Estimated by a model fitted to DFT

β-W (100) deposited on AgTaF6 (001)
functional: estimated r2SCAN+rVV10
remark: this method failed a lab check: work of separation
separation work: 1.66 J/m²

SrHBr (001) deposited on AgLaOS (001)
functional: estimated r2SCAN+rVV10
separation work: 0.47 J/m²

Mo (110) deposited on NaBr (100)
functional: estimated r2SCAN+rVV10
remark: this method failed a lab check: work of separation
separation work: 0.48 J/m²

Immm V3B4(001) on Fm-3m ScSb(100)
functional: estimated r2SCAN+rVV10
separation work: 3.58 J/m²

PrB6 (111) deposited on BaAg2 (011)
functional: estimated r2SCAN+rVV10
separation work: 1.06 J/m²

Pm-3n Cr3Si(111) on P-62m NaO(0001)
functional: estimated r2SCAN+rVV10
remark: this method failed a lab check: work of separation
separation work: 2.48 J/m²

fluorite-type NiSi2 (111) with a Sr (111) overlayer
functional: estimated r2SCAN+rVV10
remark: this method has passed no lab check, and failed one on pairs that react
ideal work of separation (W_sep): 2.03 J/m²

I4/mmm MoSi2(101) on P21/m ZrS3(001)
functional: estimated r2SCAN+rVV10
remark: this method failed a lab check: work of separation
separation work: 0.91 J/m²

CuAu3 (110) deposited on V2AlC (0001)
functional: estimated r2SCAN+rVV10
separation work: 3.87 J/m²

Sm2O2S (0001) deposited on orthorhombic BaTiO3 (100)
functional: estimated r2SCAN+rVV10
separation work: 1.59 J/m²

Nb5B6 (010) deposited on RbAlF4 (001)
functional: estimated r2SCAN+rVV10
remark: this method failed a lab check: work of separation
separation work: 0.16 J/m²

YAg (110) deposited on Na (110)
functional: estimated r2SCAN+rVV10
separation work: 0.93 J/m²

CsPbCl3 (100) deposited on Sr2TiO4 (001)
functional: estimated r2SCAN+rVV10
separation work: 0.8 J/m²

Fe2P-type Pd2Si (10−11) with a Ca (001) overlayer
functional: estimated r2SCAN+rVV10
remark: this method has passed no lab check, and failed one on pairs that react
ideal work of separation (W_sep): 2.61 J/m²

TiC (100) deposited on Cu2CdSiTe4 (001)
functional: estimated r2SCAN+rVV10
remark: this method failed a lab check: work of separation
separation work: 1.04 J/m²

Pt (111) deposited on HfH2 (101)
functional: estimated r2SCAN+rVV10
separation work: 4.15 J/m²